Neither calculated nor measured, every value below is a machine-learned model's estimate of what the named method would find. Some random noise has been added.

Property: interfacial segregation energy (energy at the preferred interface site, taking the semiconductor interior as zero); system: the amorphous Al₀.₆Ti₀.₄O₁.₇/Si(100) interface with the Ga_Si substitutional defect (remark: an idealized interface; a learned potential made the glass); ML-predicted r²SCAN value: 0.43 eV.
In ML-predicted r²SCAN, the dopant segregation energy (best interface site relative to the semiconductor interior, negative if the interface is preferred) associated with an interstitial O atom in the interfacial region of Er/Si(111) (remark: an idealized interface) is -3.12 eV.
The ML-predicted r²SCAN data give the segregation energy (minimum dopant energy over interface sites minus its energy within the semiconductor) for interstitial vanadium at the plane of contact between EuSi₂ (ThSi2 type) and SiGe(100) (remark: an idealized interface) as -2.45 eV.
ML-predicted r2SCAN+rVV10 puts the work of separation for Ni(001) on Al₂O₃(112̄0) (corundum structure) with 11.2 atoms/nm² of H between them (remark: this method failed a lab check: a work of adhesion's change between two substrates) at about 1.13 J/m^2.
Density functional theory with ML-predicted HSE puts the total association energy (energy released when the vacancy and all dopants come together, all species neutral) for a vacancy with two C and one In on neighbouring lattice sites in diamond cubic Si at 3.08 eV.
The table lists the ML-predicted r2SCAN+rVV10 relaxed adhesion energy (work per area to split the interface, minimized over which surface keeps the impurity) for a layer of Pt(111) on a substrate of Al₂SiO₅(101) (andalusite structure) with S at 0.83 monolayer coverage sandwiched between them (remark: this method failed a lab check: a work of adhesion's change between two substrates) as 0.4 J/m^2.
If you need the binding energy E_b (positive means attraction) for neutral pair from neutral constituents for Ta on Cd's site next to interstitial Zn in zinc-blende CdTe (F-43m), ML-predicted HSE gives 0.9 eV.
Checked the ML-predicted r²SCAN dopant segregation energy for Zn substituting for Si in the interfacial region of PdSi/Si(110) (remark: an idealized interface) and got -1.9 eV.
For a system consisting of an O interstitial paired with H at an interstitial site (O_i–H_i) in bromellite (beryllium oxide), the ML-predicted HSE binding energy E_b for neutral pair from neutral constituents (> 0 is attractive) is 3.9 eV.
ML-predicted HSE puts the defect-pair binding energy for an extra F atom on the monolayer paired with an adsorbed Pd atom at nearest-neighbour distance in monolayer MoSe₂ (remark: all defects neutral) at about 2.49 eV.
ML-predicted r²SCAN puts the interfacial segregation energy for the Li interstitial at the junction of Sn (white tin) and Si(110) (remark: an idealized interface) at about -0.7 eV.
